Surrogate-model predictions

crystal & method & remark & result \\
\hline
Pna21 BiInO3(100) on Fd-3m Si(100) & estimated r²SCAN+rVV10 & - & separation work 1.73 J/m2 \\
WC(10-10) [P-6m2] on a HfO2(110) [Fm-3m] substrate & estimated r²SCAN+rVV10 & this method failed a lab check: work of separation & separation work 1.55 J/m2 \\
CaF2(110) [Fm-3m] on a TlF(100) [Pbcm] substrate & estimated r²SCAN+rVV10 & - & separation work 0.3 J/m2 \\
Ti3B4(001) [Immm] on a Ru(0001) [P63/mmc] substrate & estimated r²SCAN+rVV10 & - & separation work 4.48 J/m2 \\
CuBS2(103) [I-42d] on a CaMg2Bi2(10-11) [P-3m1] substrate & estimated r²SCAN+rVV10 & - & separation work 1 J/m2 \\
YAlO3(110) [Pnma] on a SrGeTeO6(0001) [P312] substrate & estimated r²SCAN+rVV10 & - & separation work 1.8 J/m2 \\
CuS2(100) [Pa-3] on a Bi2GeO5(110) [Cmc21] substrate & estimated r²SCAN+rVV10 & this method failed a lab check: work of separation & separation work 0.32 J/m2 \\
MoSi2(101) [I4/mmm] on a Pd3S(001) [Cmcm] substrate & estimated r²SCAN+rVV10 & - & separation work 3.08 J/m2 \\
TiRe(110) [Pm-3m] on a NdMg2(111) [Fd-3m] substrate & estimated r²SCAN+rVV10 & - & separation work 2.99 J/m2 \\
Zr3AlN(001) [Cmcm] on an Y3Ge5(011) [Fdd2] substrate & estimated r²SCAN+rVV10 & - & separation work 2.5 J/m2 \\
Nb3Si(110) [P42/n] on a Ru(0001) [P63/mmc] substrate & estimated r²SCAN+rVV10 & - & separation work 5.52 J/m2 \\
film of NiAl(110) on Li3PO4(010) & estimated r²SCAN+rVV10 & this method failed a lab check: a work of adhesion's change between two substrates & ideal work of separation (W_sep) 0.58 J/m2 \\
In(110) [I4/mmm] on a TiW(100) [Fd-3m] [bcc (100)] substrate & estimated r²SCAN+rVV10 & - & separation work 2.99 J/m2 \\
P-4m2 InGaAs2(001) [zincblende (100)] on P4/nmm PrOCl(001) & estimated r²SCAN+rVV10 & - & separation work 0.46 J/m2 \\
MnIr(112) [P4/mmm] on a CuAl2(101) [I4/mcm] substrate & estimated r²SCAN+rVV10 & - & separation work 3.87 J/m2 \\
Ni(111) on Nb2C(01−12) (anti-CdI2 structure) & estimated r²SCAN+rVV10 & this method has passed no lab check, and failed one on pairs that react & ideal work of separation (W_sep) 3.77 J/m2 \\
RbLaO2(10-14) [R-3m] on a SrSnO3(001) [Pnma] substrate & estimated r²SCAN+rVV10 & - & separation work 0.79 J/m2 \\
Co2Si(001) [Pnma] on a Cr2O3(01-12) [R-3c] substrate & estimated r²SCAN+rVV10 & this method failed a lab check: work of separation & separation work 1.99 J/m2 \\
P-3m1 NiTe2(0001) on P63/mmc BN(0001) & estimated r²SCAN+rVV10 & this method failed a lab check: work of separation & separation work 0.31 J/m2 \\
SrGa4(112) [I4/mmm] on a Co(100) [Fm-3m] substrate & estimated r²SCAN+rVV10 & - & separation work 2.71 J/m2 \\
Fm-3m SrF2(110) on P42/mnm RuIn3(101) & estimated r²SCAN+rVV10 & - & separation work 0.59 J/m2 \\
PbSe(110) [Fm-3m] on a BAs(110) [F-43m] substrate & estimated r²SCAN+rVV10 & - & separation work 0.46 J/m2 \\
TiC(100) [Fm-3m] on a PrMg(100) [Pm-3m] substrate & estimated r²SCAN+rVV10 & - & separation work 2.09 J/m2 \\
Fm-3m ThSe(100) on Pnma IrSi(101) & estimated r²SCAN+rVV10 & - & separation work 2.69 J/m2 \\